{"compound": "P", "space_group": "R-3m", "method": "ML-r2SCAN+rVV10", "mean linear thermal expansion at 300 K [ppm/K]": 12.5}
{"compound": "titanium", "space_group": "No. 194", "system": "single cobalt impurity atom", "method": "ML-DFT-r2SCAN", "heat of solution from its element [eV]": 0.61}